{"compound": "Ni2PtO4", "space_group": "P-4m2", "method": "ML-r2SCAN+U", "valence-band hole effective mass [mₑ]": 2.28}
{"compound": "ThNbGe2", "space_group": "Pnma", "system": "(103) surface", "method": "ML-r2SCAN+rVV10", "E_surf [J/m²]": 1.59}
{"compound": "C6H10ClNO(001) surface", "space_group": "P-1", "system": "from the bulk band edges", "method": "ML-HSE06", "ionisation energy [eV]": 6.40}
{"compound": "non-crystalline Zr0.48Te0.34La0.18Ox", "method": "ML-r2SCAN+rVV10", "remark": "a learned potential made the glass", "Young's modulus [GPa]": 76}
{"compound": "film of Au(001) on SrO(110)", "method": "ML-r2SCAN+rVV10 with HSE06 band edges", "Schottky barrier height for electrons [eV]": 2.43}
{"compound": "AlN(000-1) covered by Sb", "method": "ML-r2SCAN", "interfacial energy [J/m²]": 1.94}
{"compound": "amorphous Al71Mg20Bi9 oxide", "method": "ML-r2SCAN+rVV10", "remark": "a learned potential made the glass", "mass density (ρ) [g/cm³]": 3.83}
{"compound": "DyTiN2(10-14) surface", "space_group": "R-3m", "method": "an ML model of the study of adsorption in HSE06+D4 (starting from r2SCAN's structures)", "HSE06-D4 E_ad of H [eV]": -0.28}
{"compound": "Si(100) covered by ScGa2, with B segregated at the interface", "method": "ML-r2SCAN with HSE06 band edges", "remark": "this method failed a lab check", "Schottky barrier height for electrons [eV]": 0.20}
{"compound": "Tl4TeBr2", "space_group": "I-42d", "method": "ML-HSE06", "predicted band-gap energy [eV]": 1.70}
{"compound": "In0.375Al0.0625Ga0.5625P/AlAs0.5625Sb0.4375 on AlAs(001)", "method": "ML-HSE06 + SOC", "remark": "this method failed a lab check", "E_v(In0.375Al0.0625Ga0.5625P) - E_v(AlAs0.5625Sb0.4375) [eV]": -0.62}
{"compound": "KI(10-10) surface", "space_group": "P6_3mc", "system": "from the bulk band edges", "method": "ML-HSE06", "ionisation energy [eV]": 6.16}
{"compound": "SmRu2Lu2", "space_group": "Pnma", "method": "ML-r2SCAN", "enthalpy of formation [eV per atom]": -0.40}
{"compound": "Cs2AlTe2I", "space_group": "I-4m2", "method": "ML-r2SCAN+rVV10", "shear modulus of elasticity [GPa]": 8.0}
{"compound": "pyrite-type PdSb2(100)/rhombohedral Bi2Te3(0001) interface", "method": "ML-r2SCAN+rVV10 with HSE06 band edges", "remark": "this method failed a lab check", "Schottky barrier height for electrons [eV]": -0.60}
{"compound": "amorphous SiO2/HfO2 stack with an oxide layer whose cations are 75% tin and 25% beryllium", "method": "ML-r2SCAN", "remark": "a learned potential made the glass; this method failed a lab check; the HfO2 is largely crystalline", "threshold voltage shift [V]": 0.003}